Surrogate-model predictions

ML-estimated HSE06 predicts that the (Mg(Si) + Si(C)) complex in 4H-SiC has a pair binding energy (Mg(Si)²⁻ + Si(C)⁰ -> (Mg(Si)-Si(C))²⁻, energy cost of separating the pair) of -0.3 eV.

estimated HSE06 gives the (La(In) + Zn(In)) complex in bixbyite In2O3 (Ia-3) a pair binding energy (EF = Ev + Eg/2, energy cost of separating the pair) of 0.19 eV.

ML-HSE06 predicts that the (Si(O) + Mn(i)) complex in monoclinic ZrO2 (P2_1/c) has a pair binding energy (neutral defects, energy cost of separating the pair) of 1.9 eV.

ML-predicted HSE06 predicts that C on Hf's site next to interstitial H in HfZrO4 (Pc) (an ordered alloy) has a pair binding energy (C(Hf)⁰ + H(i)¹⁺ -> (C(Hf)-H(i))¹⁺, energy cost of separating the pair) of 1.35 eV.